Machine-learning estimates, not calculations

We ran surrogate HSE06 on the Na_i defect next to a single La atom replacing Hf in monoclinic HfO2 and found that its pair binding energy at total charge +2 is 0.07 eV.